Properties predicted by machine learning for known or invented materials (not simulated directly)

AgGaSeS [Cc], Ga vacancy by ML-r²SCAN+rVV10 with HSE06 band edges (remark: further charges may be stable) → acceptor ionization energy (0/-) 0.62 eV
PdSeO4 [C2/c, monoclinic], N_O by ML-r²SCAN with HSE06 band edges (remark: further charges may be stable) → acceptor ionization energy (0/-) 2.41 eV
Au3ScO6 [P-1], Mg on Sc's site by ML-r²SCAN with HSE06 band edges (remark: further charges may be stable) → acceptor ionization energy (0/-) 0.43 eV
SrMg3TiN4 [I4_1/a, tetragonal], Fr_Mg by ML-HSE06 (remark: further charges may be stable) → acceptor ionization energy (0/-) 1.24 eV